Surrogate-model predictions

- crystalline InGaZnO4, with Ga and Zn ordered in rows, magnesium substituting for gallium paired with scandium substituting for gallium: ML-estimated HSE06 (remark: shallow levels aren't counted) +1/0 ionization level above the VBM 0.11 eV